Output of a DFT surrogate for materials that may not exist

## La3CaMg (C2/m, #12)
ML-r²SCAN results
shear modulus: 14.1 GPa

## a-Al2O3-ZrO2-La2O3 (28.1 mol% Al2O3 and 20 mol% La2O3, balance ZrO2)
ML-r2SCAN+rVV10 results
remark: a learned potential made the glass
formation energy: -3.55 eV/atom

## Rh4Au3Al (R-3m, #166)
ML-r²SCAN results
plasma frequency: 4.70 eV

## Ca12GePd2O18 (R-3m, #166), at a temperature of 300 K
ML-r²SCAN results
isotopically pure lattice thermal conductivity: 5.4 W/(m K)

## V7Ir6 (R-3m, #166), neutral v_V, V-rich regime
ML-r²SCAN results
formation energy: 2.30 eV

## NiPd2 (Pnma, #62), neutral V_Pd, Pd-rich regime
ML-r²SCAN results
formation energy: 1.29 eV

## a-Ta2O5-ZrO2 (31.9 mol% ZrO2, balance Ta2O5)
ML-r2SCAN+rVV10 results
remark: a learned potential made the glass
density: 7.25 g/cm³

## Al4Si4C7 (R-3m, #166)
ML-r²SCAN results
electronic permittivity: 6.87